Estimated by a model fitted to DFT

When NbRh3(100) grown on Ta2Se(001) is calculated with surrogate r2SCAN+rVV10, the work of separation is 1.68 J/m².
When PdCu3(100) grown on Ba2ZrO4(001) is calculated with surrogate r2SCAN+rVV10 (remark: this method failed a lab check: work of separation), the work of separation is 1.05 J/m².
When La3TaO7(100) grown on rubidium oxide (100) is calculated with surrogate r2SCAN+rVV10, the work of separation is 1.43 J/m².
We ran surrogate r2SCAN+rVV10 on nickel disilicide (111) grown on tantalum(V) nitride (110) (remark: this method failed a lab check: work of separation) and found that its work of separation is 1.63 J/m².
When Pd2Ge(11-21) grown on potassium arsenide (0001) is calculated with surrogate r2SCAN+rVV10 (remark: this method failed a lab check: work of separation), the work of separation is 0.99 J/m².
When Fm-3m CoSi2(111) on R-3m KLaO2(0001) is calculated with surrogate r2SCAN+rVV10 (remark: this method failed a lab check: work of separation), the work of separation is 0.64 J/m².
We ran surrogate r2SCAN+rVV10 on P42/mnm IrO2(101) on Im-3m Mo(100) and found that its work of separation is 4.59 J/m².
We ran surrogate r2SCAN+rVV10 on CuAl(001) grown on chrome carbide (001) and found that its work of separation is 3.95 J/m².
When Pm-3m LaZn(110) on P4/nmm PbClF(001) is calculated with surrogate r2SCAN+rVV10 (remark: this method failed a lab check: work of separation), the work of separation is 0.92 J/m².
We ran surrogate r2SCAN+rVV10 on titanium disilicide (021) (Cmcm) grown on Zr2N2S(0001) (remark: this method failed a lab check: work of separation) and found that its work of separation is 1.33 J/m².
When SrNbO3(010) grown on BaHfN2(001) is calculated with surrogate r2SCAN+rVV10 (remark: this method failed a lab check: work of separation), the work of separation is 3.21 J/m².
When a cobalt(0001) coating on vanadium pentoxide (001) (shcherbinaite type) is calculated with surrogate r2SCAN+rVV10 (remark: this method failed a lab check: a work of adhesion's change between two substrates), the work of separation is 1.35 J/m².
We ran surrogate r2SCAN+rVV10 on TaRu(111) grown on strontium cyanamide (01-12) (remark: this method failed a lab check: work of separation) and found that its work of separation is 1.65 J/m².
When ditungsten carbide (101) grown on copper(110) is calculated with surrogate r2SCAN+rVV10, the work of separation is 4.08 J/m².
When Fm-3m Ag(110) on P63/mmc Pt2Si3(10-10) is calculated with surrogate r2SCAN+rVV10, the work of separation is 1.93 J/m².
We ran surrogate r2SCAN+rVV10 on niobium tetratelluride (100) grown on boron arsenate (100) (remark: this method failed a lab check: work of separation) and found that its work of separation is 0.3 J/m².
When Zr3AlN(021) grown on cubic cadmium selenide (100) is calculated with surrogate r2SCAN+rVV10 (remark: this method failed a lab check: work of separation), the work of separation is 2.17 J/m².
We ran surrogate r2SCAN+rVV10 on ZrPtGe(001) grown on β-Co(111) and found that its work of separation is 3.48 J/m².
We ran surrogate r2SCAN+rVV10 on Pmn21 Ag3AsS4(010) on P63/mmc GaSe(0001) and found that its work of separation is 0.28 J/m².
When hafnium tritelluride (001) grown on Bi2Al4O9(010) is calculated with surrogate r2SCAN+rVV10 (remark: this method failed a lab check: work of separation), the work of separation is 0.21 J/m².
We ran surrogate r2SCAN+rVV10 on zirconium diboride (10-11) grown on Th2N2Te(101) (remark: this method failed a lab check: work of separation) and found that its work of separation is 1.1 J/m².
We ran surrogate r2SCAN+rVV10 on dicobalt silicide (001) grown on Ru7B3(10-10) and found that its work of separation is 5.19 J/m².
We ran surrogate r2SCAN+rVV10 on Nb4AlC3(0001) grown on potassium bismuthide (10-10) (remark: this method failed a lab check: work of separation) and found that its work of separation is 0.95 J/m².
We ran surrogate r2SCAN+rVV10 on Zr2Ni(101) grown on cobalt distannide (101) and found that its work of separation is 3.37 J/m².
When lutetium monosulfide (100) grown on CaGe2O5(010) is calculated with surrogate r2SCAN+rVV10 (remark: this method failed a lab check: work of separation), the work of separation is 1.22 J/m².
When copper diselenide (010) grown on BaAgSb(10-10) is calculated with surrogate r2SCAN+rVV10 (remark: this method failed a lab check: work of separation), the work of separation is 0.96 J/m².
We ran surrogate r2SCAN+rVV10 on Cmcm TaB(010) on Fm-3m InTe(111) and found that its work of separation is 2.98 J/m².
We ran surrogate r2SCAN+rVV10 on thorium monotelluride (110) grown on Ti2Se(110) and found that its work of separation is 2.09 J/m².
When gold(110) grown on tantalum oxynitride (100) is calculated with surrogate r2SCAN+rVV10 (remark: this method failed a lab check: work of separation), the work of separation is 0.87 J/m².
When lanthanum fluorosulfide (101) grown on tellurium(10-10) is calculated with surrogate r2SCAN+rVV10, the work of separation is 0.32 J/m².
We ran surrogate r2SCAN+rVV10 on aluminum(111) grown on BiTi8O7(010) and found that its work of separation is 1.46 J/m².
When ScPt3(111) grown on Pt3Si(110) is calculated with surrogate r2SCAN+rVV10, the work of separation is 3.96 J/m².